Machine-learning estimates for known or invented materials (not first-principles results).

We ran ML-DFT-r2SCAN on LaCuZrF (P4/nmm) and found that its reflectance (450 nm) is 45.0 %.